Machine-learning estimates, not calculations

Compound & Method & Remark & Result \\
\hline
Ibam Ti6Ge5(110) on Pnnm CrB4(001) & estimated r2SCAN+rVV10 & - & separation work 4.03 J/m² \\
Ti$_6$Ge$_5$(011) [Ibam] on a Tc(10$\bar{1}$0) [P6$_3$/mmc] substrate & estimated r2SCAN+rVV10 & - & separation work 4.32 J/m² \\
P3̄m1 magnesium antimonide (101̄1) on an I222 Ag₂BaSnSe₄ (010) substrate & estimated r2SCAN+rVV10 & - & separation work 0.43 J/m² \\
TbTe(100) [Fm$\bar{3}$m] on a Ni$_3$P(110) [I$\bar{4}$] substrate & estimated r2SCAN+rVV10 & - & separation work 1.8 J/m² \\
RbDyO$_2$(10$\bar{1}$4) [R$\bar{3}$m] on a Cs$_2$PbCl$_6$(110) [Fm$\bar{3}$m] substrate & estimated r2SCAN+rVV10 & - & separation work 0.65 J/m² \\
P63/mmc Re(0001) on Pnma SrY2O4(001) & estimated r2SCAN+rVV10 & this method failed a lab check: work of separation & separation work 1.51 J/m² \\
Ru$_4$Si$_3$(001) [Pnma] on a W(111) [Im$\bar{3}$m] substrate & estimated r2SCAN+rVV10 & - & separation work 5.34 J/m² \\
TiN(100) [Fm$\bar{3}$m] on a CdSnAs$_2$(100) [I$\bar{4}$2d] substrate & estimated r2SCAN+rVV10 & this method failed a lab check: work of separation & separation work 0.6 J/m² \\
HfMo$_2$(100) [Fd$\bar{3}$m] on a ZnAs(100) [Pbca] substrate & estimated r2SCAN+rVV10 & this method failed a lab check: work of separation & separation work 3.54 J/m² \\
PbTiO$_3$(100) [Pm$\bar{3}$m] on a Cu$_2$CdGeTe$_4$(001) [I$\bar{4}$2m] substrate & estimated r2SCAN+rVV10 & - & separation work 0.66 J/m² \\
LiYF$_4$(101) (scheelite type) covered by Cd(0001) & estimated r2SCAN+rVV10 & this method failed a lab check: a work of adhesion's change between two substrates & ideal work of separation (W$_{sep}$) 0.29 J/m² \\
NbN(10$\bar{1}$0) [P$\bar{6}$m2] on a TiS$_2$(0001) [P$\bar{3}$m1] substrate & estimated r2SCAN+rVV10 & this method failed a lab check: work of separation & separation work 0.49 J/m² \\
MgPd(111) [Pm$\bar{3}$m] on a NbIr(101) [P4/mmm] substrate & estimated r2SCAN+rVV10 & - & separation work 3.26 J/m² \\
RhSi(110) [P2$_1$3] on an Er(0001) [P6$_3$/mmc] substrate & estimated r2SCAN+rVV10 & - & separation work 3.66 J/m² \\
FeRh(110) [Pm$\bar{3}$m] on a CsF(100) [Fm$\bar{3}$m] substrate & estimated r2SCAN+rVV10 & this method failed a lab check: work of separation & separation work 0.79 J/m² \\
LiTl(100) [Pm$\bar{3}$m] on an InAs(110) [F$\bar{4}$3m] substrate & estimated r2SCAN+rVV10 & this method failed a lab check: work of separation & separation work 1.11 J/m² \\